Estimated by a model fitted to DFT

Formula; Space group; System; Method; Remark; Result
cubic BN; -; nearest-neighbor pair of S in place of one N atom and In in place of one B atom; estimated HSE06; shallow levels aren't counted; transition level above valence band (+1/-1) 5.59 eV
3C-SiC; -; Au_C substitution next to a V_Si vacancy; estimated HSE06; -; binding energy (positive if they attract) (Au_C(-1) + v_Si(-1) → Au_C–v_Si(-2)) 4.05 eV
HfO2; Pca21; interstitial W atoms with charge +4, polar orthorhombic; ML-HSE06; -; long-range migration barrier 2.94 eV
β-Si3N4; -; complex of substitutional Sc on the Si sublattice and an extra, interstitial H atom; estimated HSE06; -; complex binding energy with E_F at mid-gap 1.23 eV
Ge; Fd-3m; vacancy-mediated Cu_Ge (V_Ge partner), q = +2, diamond-cubic; ML-estimated r2SCAN; -; migration barrier 0.86 eV
HfZrO4; Pc; nearest-neighbour pair of an empty Hf lattice site and one K atom in an interstitial position, an ordered alloy; surrogate HSE06; -; fixed-charge binding energy for v_Hf(-4) + K_i(+1) → v_Hf–K_i(-3) 2.68 eV
silicon; -; Pt on the Si site beside a Pd_Si substitution; ML-HSE06; -; energy gain upon Pd_Si(+1) + Pt_Si(+1) → Pd_Si–Pt_Si(+2) 0.8 eV
2H-WSe2; P63/mmc; Mg on W's site next to a vacancy of Se; surrogate HSE06; -; pair binding energy (Mg_W(-1) + v_Se(0) → Mg_W–v_Se(-1)) 1.07 eV
Cu2O; Pn-3m; C on Cu's site next to interstitial Ni; surrogate HSE06; shallow levels aren't counted; (+2/+1) level measured from the valence band maximum 0.1 eV
monoclinic ZrO2; -; complex of Ca replacing a Zr atom and Li on the Zr site; surrogate HSE06; -; charge-conserving binding energy for Ca_Zr(0) + Li_Zr(0) → Ca_Zr–Li_Zr(0) 1.22 eV
wurtzite GaN; -; Ta on Ga's site next to interstitial Ga; ML-HSE06; -; binding energy (positive if they attract) (Fermi level at the valence band's top) -2.16 eV
zinc-blende GaSb; -; Ti at a site normally held by Ga as a nearest neighbour of Ga substituting for Sb; ML-predicted HSE06; shallow levels aren't counted; 0/-1 charge-state transition energy above the VBM 0.03 eV